Estimates from a network trained on simulations for materials that may not exist (not first-principles results):

[ML-r2SCAN+rVV10] amorphous Mg55Si45 oxynitride with 38% N (remark: a learned potential made the glass): ρ = 2.88 g cm⁻³
[ML-r2SCAN+rVV10] a-HfO₂-SiO₂-ZrO₂ (molar ratio 73:20:7) (remark: a learned potential made the glass): ρ = 7.74 g cm⁻³
[ML-r2SCAN+rVV10] a-Na₀.₅₆Si₀.₃₅B₀.₀₉O₀.₅₇N₀.₃₆ (remark: a learned potential made the glass): ρ = 2.58 g cm⁻³
[ML-r2SCAN+rVV10] a-Te₆₁Ag₁₄Se₁₃Ge₁₂ (remark: a learned potential made the glass): ρ = 6.01 g cm⁻³